Estimates, from a fitted model

compound | ML-estimated longitudinal sound speed [km/s]
Hf2GeC MAX phase | 5.0
Hf3Pr2O9 | 5.9
F3N0.96Na0.04 | 2.48
CrCoAs3Se0.14S6.86 | 4.05
trifluoroarsine (R-3) | 2.49
iron dicarbide | 8.8
dipotassium sulfite | 4.17
CuSrSi2O6 | 6.0